| Compound | Method | Remark | Threshold shift [V] |
|---|---|---|---|
| amorphous SiO2/HfO2 stack with an oxide layer whose cations are 50% gadolinium and 50% indium at a combined areal density of 3.6×10¹⁴ cm⁻² | ML-r2SCAN | a learned potential made the glass; this method failed a lab check; the HfO2 is largely crystalline | -0.29 |
| amorphous SiO2/HfO2 interface modified by an oxide layer of 75 at.% Pr and 25 at.% Nb on a cation basis | ML-r2SCAN | a learned potential made the glass; this method failed a lab check; the HfO2 is largely crystalline | -0.46 |
| amorphous SiO2/HfO2 with an oxide layer of 75% Ba and 25% Mo | ML-r2SCAN | a learned potential made the glass; this method failed a lab check; the HfO2 is largely crystalline | -1.15 |
| amorphous SiO2/HfO2 with an oxide layer of Te, at 10.9×10¹⁴ cations/cm² | ML-r2SCAN | a learned potential made the glass; this method failed a lab check; the HfO2 is largely crystalline | -0.91 |
| amorphous SiO2/HfO2 stack with a layer of phosphorus oxide at a cation areal density of 3.6×10¹⁴ cm⁻² | ML-r2SCAN | a learned potential made the glass; this method failed a lab check; the HfO2 is largely crystalline | -0.48 |
| amorphous SiO2/HfO2 with an oxide layer of 50% Al and 50% Lu, at 10.9×10¹⁴ cations/cm² | ML-r2SCAN | a learned potential made the glass; this method failed a lab check; the HfO2 is largely crystalline | -0.09 |
| amorphous SiO2/HfO2 interface modified by an oxide layer of 75 at.% Na and 25 at.% Hg on a cation basis | ML-r2SCAN | a learned potential made the glass; this method failed a lab check; the HfO2 is largely crystalline | -1.53 |
| amorphous SiO2/HfO2 interface modified by an oxide layer of 50 at.% Ga and 50 at.% Y on a cation basis | ML-r2SCAN | a learned potential made the glass; this method failed a lab check; the HfO2 is largely crystalline | -0.17 |